## tantalum(110) contact on strontium chloride (111)
ML-r2SCAN+rVV10 with HSE06 band edges results
remark: this method failed a lab check
electron Schottky barrier: 2.08 eV

## CaSe$_{2}$ (space group No. 129)
ML-r2SCAN meta-GGA results
formation energy from the elements: -1.44 eV/atom